A fitted model's guesses for real and hypothetical materials (not calculations)

[ML-r²SCAN with HSE06's shift] a-Ge30Si33S37 (remark: a learned potential made the glass; this method failed a lab check): estimated Tauc gap = 1.2 eV
[ML-PBEsol] ordered La12Co5Si0.75Ge0.25 in P2/m: ρ(300 K) = 240 μΩ-cm
[ML-r²SCAN+rVV10] TaNbSiTe4 in P21 (remark: without LO-TO splitting): highest-frequency Γ mode without LO–TO splitting = 379 cm^-1
[ML-r²SCAN] Dy3Zr6Ga3Ni2Pt in P-62m: E_form = -0.6 eV per atom
[ML-r²SCAN] ZnGa2O4 (zinc gallate) in Imma, (001) surface plane: valence band maximum below the vacuum level = 8.0 eV
[ML-RPBE] MnFe14Ge in Cmmm, (010) surface plane: ΔE_H (RPBE) = -0.6 eV
[an ML model of a dielectric-dependent hybrid with spin–orbit coupling] BaSnO3/BiGaO3 on KNbO3(001) (remark: this method failed a lab check): conduction band offset (BiGaO3 relative to BaSnO3) = 1.0 eV
[ML-r²SCAN] Pd3Ag2Ga in Cmmm: E_form = -0.3 eV per atom
[ML-r²SCAN+rVV10 with HSE06 band edges] Pnnm RuSb2(010)/F-43m GaP(110) junction: valence band offset (RuSb2 relative to GaP) = 0.1 eV
[ML-r²SCAN with HSE06 band edges] Sc3RuC4/SiGe(100) (remark: this method failed a lab check): Schottky barrier to the conduction band = 0.4 eV
[ML-r²SCAN+rVV10] Sr2AlSb in Cmcm: G-modulus = 21 GPa
[ML-r²SCAN+rVV10 with HSE06 band edges] P-4m2 AlInAs2(001) [zincblende (100)]/Pnma Ca3SiO(001) junction: valence band offset (AlInAs2 relative to Ca3SiO) = -1.0 eV
[ML-r²SCAN] Ba4ErRu3O12 in Cm: hole mass = 12 m_e
[ML-r²SCAN] amorphous SiO2/HfO2 interface modified by an oxide layer of 75 at.% Ti and 25 at.% Ge on a cation basis (remark: a learned potential made the glass; this method failed a lab check; the HfO2 is largely crystalline): V_t shift = -0.08 V
[ML-r²SCAN] NaEuAsSe4 in Ama2 (remark: without LO-TO splitting): highest-frequency Γ mode without LO–TO splitting = 281 cm^-1
[ML-r²SCAN and r²SCAN+rVV10] C14H15NO in Pc: high-frequency dielectric constant ε_∞ = 2.9